- orthorhombic HfGa3P3O14 (space group Cccm, #66): ML-r2SCAN meta-GGA electronic dielectric permittivity ε_el (r2SCAN meta-GGA) 2.9
- Ir(111) contact to 1L-ZrNCl: ML-r2SCAN+rVV10 unrelaxed interfacial cleavage energy 0.4 J/m²